monoclinic Li5Mn2BiO8 (P21)
functional: ML-r2SCAN+U
net magnetization: 0.019 T

Ba3In2Ga2Si4 (P-3m1)
functional: ML-r²SCAN
optical dielectric constant (real part, 633 nm): 9.4